Machine-learning estimates, not calculations

ML-r2SCAN predicts that migration of the Cu interstitial in corundum Al2O3 in R-3c (net charge 0) has a migration barrier of 1.45 eV.

ML-estimated r2SCAN predicts that migration of the Pd interstitial in rhombohedral YOF in R-3m (singly positive) has a migration barrier of 1.08 eV.